Values estimated by a neural network (not calculations)

Sr2CuH4 (Pnma) by ML-r²SCAN → hole Frohlich coupling 2.56
Sr2Sc2Bi2As (I4/mmm) by ML-r²SCAN+rVV10 → reflectance (450 nm) 40.6 %
Pb6EuO7Cl (Cmcm) by ML-r²SCAN+rVV10 → formation energy with spin-orbit coupling -1.53 eV/atom
Mo2C(101) (Pbcn) covered by W2C(101) (Pbcn) by ML-r²SCAN+rVV10 → contact potential 0.28 eV
La2Cr3InGa4 (P-4m2) by ML-r²SCAN → interband ε2 (0.75 eV) 31.4
LiZn2(HPO4)(PO4) (P-1) by ML-r²SCAN → distance to the next conduction band 1.90 eV
Be7Si3C2N6 (Pna21) by ML-r²SCAN → largest harvesting figure 0.74 GPa
P-6m2 NbN(10-10) on Pm-3m CsPbF3(100) by ML-r²SCAN+rVV10 with HSE06 band edges (remark: this method failed a lab check) → hole barrier 0.47 eV
LaPtAuGa2 (P4/nmm), (100) face by ML-r²SCAN → tensile surface stress averaged over directions 1.30 N/m
SrMgMnH6 (P4/nmm) by ML-r²SCAN → magnetisation 0.065 T
Rb2ZrAs2Se6 (P-3) by ML-r²SCAN+rVV10 shifted to the HSE06 gap → onset of direct absorption at 10 per μm 2.27 eV
ZrV3Cr2In2 (Pmm2) by ML-r²SCAN → lowest plasma frequency 1.14 eV
La3AgSiS7 (P63) by ML-r²SCAN → reflectance below the gap 0.191
YMg21Fe7Ge7Rh28 (P2/m) by ML-r²SCAN → mean sound speed 3.40 km/s
SiSb4Au4 (I4/mmm) by ML-r²SCAN → daylight through a 10 nm film 16.4 %
Mn3Pd3AlP2 (P-62m) by ML-r²SCAN → mean sound speed 3.06 km/s